Estimates, from a fitted model

# ML-estimated coefficient of thermal expansion [10⁻⁶/K]; ML-estimated volume modulus [GPa]; ML-estimated total thermal conductivity [W/(m K)]
CrTlClO$_3$, 17.0, 32.0, 1.9
SbGe$_3$, 11.4, 54, 14
Ti$_3$Si$_{0.8}$Ge$_{0.2}$C$_2$, 9.1, 180, 35
GdV2BrO9, 13.2, 58, 1.7
Sn$_{0.79}$Si$_{0.21}$, 7.0, 54, 12
Ni$_{0.88}$Cu$_{0.12}$Al$_2$O$_4$, 7.2, 206, 9
ordered Hf$_{0.5}$Zr$_{0.5}$Si, 8.7, 149, 28
Ba$_2$CoB$_2$O$_6$, 13.2, 83, 2.7
Ti$_2$Ba$_3$O$_9$, 15.2, 82, 2.0
LaF$_{7.2}$Au$_{4.8}$, 15.7, 55, 0.80
Nb$_{1.63}$Mn$_{1.37}$, 8.9, 173, 26
HfZnN2, 7.3, 187, 6.9
CaC$_4$O$_4$F$_2$, 16.9, 22.5, 2.5
Zr$_2$Dy$_2$Se$_7$, 11.9, 65, 0.9
Zn$_{0.79}$Co$_{0.21}$O (P6$_3$mc, hexagonal), 5.5, 140, 13
NbZrBO$_6$, 4.6, 197, 5.3
Mn$_{0.99}$Nb$_{0.01}$O, 12.2, 151, 7.7
InMn$_2$C, 13.1, 116, 15
Pnma MgSeO4, 13.2, 62, 4.4
Cr0.69Fe0.31, 11.0, 204, 8.0
Ga$_2$MnSc$_6$P$_2$O$_{18}$, 5.5, 168, 3.8
Ge$_{0.2}$Sn$_{0.8}$O$_2$, 4.9, 215, 32
Mn$_3$Mg$_2$O$_8$, 7.5, 161, 5.8
Re$_2$Li$_3$PO$_8$, 15.0, 80, 2.8
NiAs$_3$, 10.9, 109, 16
Cd$_{0.81}$Pd$_{1.19}$ (Pm$\bar{3}$m, cubic), 15.2, 129, 110
LaCr$_{0.33}$Mg$_{0.67}$O$_3$, 10.7, 144, 3.2
SnCr$_2$O$_4$, 6.3, 129, 3.6
Au$_{0.3}$Ni$_{0.7}$, 13.8, 179, 63
Sr2ZrSc2Ni8As10, 14.3, 104, 9
NiNdPbO$_4$, 11.8, 120, 2.3
Mo$_6$NaSe$_7$, 18.9, 47.5, 1.4